# Surrogate-model predictions for real and hypothetical materials

formula, space group, system, theory, remark, result
In0.875Al0.125P/In0.9375Al0.0625As on InAs(001), -, -, ML-HSE06 + SOC, this method failed a lab check, electron barrier from the first layer into the second -0.52 eV
C9H6DyN3O7, "P-1, no. 2", -, ML-DFT (r2SCAN), -, electronic permittivity 3.06
TlAgAlI3, Imm2, -, ML-hybrid DFT (HSE06), -, predicted band gap 2.38 eV
As3 Ga5 Se3, "Pmm2, no. 25", Se antisite on the Ga site, ML-DD-RSH-CAM, further charges may be stable, transition level above valence band (+1/0) 0.39 eV
a-Y0.37Al0.32Si0.31O1.655, -, -, ML-hybrid DFT (HSE06), a learned potential made the glass, predicted gap with tail states 5.57 eV
Al1 Pd1 Sb1, "Pnma, no. 62", -, "ML-r2SCAN, quasi-harmonic to first order", -, mean linear thermal expansion at 300 K by r2SCAN 13.6 10⁻⁶/K
Er1 Li1 S2, "R-3m, no. 166", -, ML-DFT (r2SCAN), -, electronic permittivity 5.29
VTe2 contact to α-In2Se3 monolayer (tetrahedral In down), -, -, ML-r2SCAN+rVV10, -, unrelaxed work of separation 0.24 J/m²
La6RhAu2C, P-1, -, ML-DFT (r2SCAN), -, predicted band gap 0.00 eV
Hf1 Na2 S6 Sc2, "C2/c, no. 15", -, ML-DFT (r2SCAN), -, electronic permittivity 5.68
Cl6 Cr1 Pu1, "P1, no. 1", T = 300 K, ML-r2SCAN+U+rVV10, -, isotopically pure lattice thermal conductivity 1.93 W/(m K)
Ru2 Sc1 Zr2 (001) surface, "P4mm, no. 99", -, ML-DFT (r2SCAN), -, surface energy 1.32 J/m²
ZrN(100) contact to SnSe monolayer, -, -, ML-r2SCAN+rVV10, -, unrelaxed work of separation 1.34 J/m²
InGaAs (87.5% In)/MgS on a (001) In0.625Ga0.375P substrate, -, -, ML-HSE06 + SOC, this method failed a lab check, electron barrier from the first layer into the second 1.23 eV
Fe1 O4 Te1, "Cmmm, no. 65", -, ML-DFT (r2SCAN), -, shear modulus 77 GPa
Ru(0001) contact to SnS2 monolayer, -, -, ML-r2SCAN+rVV10, -, unrelaxed work of separation 6.29 J/m²